ML-r2SCAN with HSE06 band edges gives YGa$_{2}$/AlN(10$\bar{1}$0) (remark: this method failed a lab check) a φ$_{Bn}$ of 2.42 eV. ML-r2SCAN+rVV10 gives amorphous Al66Hf18Sc16 oxide (remark: a learned potential made the glass) a Young's modulus of 150 GPa.